- V2ErLa2IO9 in #159: ML-r2SCAN+rVV10 energy of formation -3.22 eV per atom